| compound | functional | remark | result |
|---|---|---|---|
| Ba0.5Sr0.5Zr0.25Sn0.75O3/BiInO3 heterojunction, strained to PrAlO3 (001) | an ML model of a dielectric-dependent hybrid + spin-orbit coupling | this method failed a lab check | electron barrier from the first layer into the second -0.34 eV |
| a-Sn–Ag–Te–Se (24 at.% Sn, 16 at.% Ag, 51 at.% Te and 9 at.% Se) | ML-r2SCAN+rVV10 | a learned potential made the glass | Young's modulus 28.8 GPa |